Crystal & Symmetry & Method & Density-of-states mass of conduction electrons [mₑ] \\
\hline
C13H14AgClN2O4S2 & P-1, #2 & ML-r²SCAN+rVV10 & 6.2 \\
PuInSr2O6 & P-1, #2 & ML-r²SCAN & 10.6 \\
Co4Fe2Pu2KCl18 & Fmmm, #69 & ML-r²SCAN+U & 8.7 \\
BaSi3SnPbSe5 & P-3m1, #164 & ML-r²SCAN+rVV10 & 0.57 \\
Cu3Ag2Cl8 & C2/m, #12 & ML-r²SCAN+U+rVV10 & 9.7 \\
V2Ca3O8 & R-3m, #166 & ML-r²SCAN & 5.7 \\
Mg2TaNbO6 & P21/m & ML-r²SCAN+U & 2.8 \\
CuLa2O2F & R-3m, #166 & ML-r²SCAN & 3.1 \\
Ti2ICl5 & Amm2, #38 & ML-r²SCAN+U+rVV10 & 9.8 \\
Nb2Pd3Se8 & Pbam & ML-r²SCAN & 1.19 \\
InHg2AuS4 & Pmn21, #31 & ML-HSE06+SOC & 0.070 \\
Ag2CsF2Cl & Cmc21, #36 & ML-r²SCAN+rVV10 & 0.53 \\
CrAgF6 & P-1, #2 & ML-r²SCAN & 7.4 \\
YCrSr2O6 & P21/c, #14 & ML-r²SCAN+U & 1.64 \\
Sr3P2H4 & Pna21, #33 & ML-r²SCAN+rVV10 & 1.60 \\
Y2CoCrO6 & P21/c & ML-r²SCAN+U & 3.0 \\
GeWO4 & P213, #198 & ML-r²SCAN & 19.0 \\
Ag4NiCu2Na2F12 & P-1, #2 & ML-r²SCAN+U & 8.1 \\
TlAsP2O8 & Cm, #8 & ML-r²SCAN & 1.17 \\
InLi2RbBr6 & P-43n, #218 & ML-r²SCAN+rVV10 & 0.58 \\
MnBa2S2F2 & P-4m2, #115 & ML-r²SCAN & 1.29 \\
CoOF3 & C2/c, #15 & ML-r²SCAN+U+rVV10 & 26.8 \\
Na2GeIr2S6 & C2/m, #12 & ML-r²SCAN & 2.7 \\
In8FeMn3Cu4O20 & Pm, #6 & ML-r²SCAN+U & 1.10 \\
Tl5Mn4I2Cl11 & I4/mmm, #139 & ML-r²SCAN+U+rVV10 & 1.40 \\
Al2Rb3Cl9 & P321, #150 & ML-r²SCAN+rVV10 & 0.43 \\
Mg4As2O9 & P-3c1, #165 & ML-r²SCAN & 0.41 \\
ZnAgRbS2 & Cmme, #67 & ML-r²SCAN+rVV10 & 0.46 \\
Sr2Am2VCo3O12 & Pnnm & ML-r²SCAN+U & 4.6 \\
LuV3O9 & P21/c, #14 & ML-r²SCAN & 4.9 \\
V7Sn3O18 & P21/c & ML-r²SCAN+U & 4.8 \\
NbV3Sb4O20 & P2 & ML-r²SCAN+rVV10 & 3.1 \\